ML estimates.

We ran ML-r²SCAN on Sc5SnGe2 (P21/c, monoclinic) and found that its shear modulus is 50 GPa.

When C12H14Cu3N16O6 (P-1, triclinic) is calculated with ML-r2SCAN+rVV10, the shear modulus is 8.8 GPa.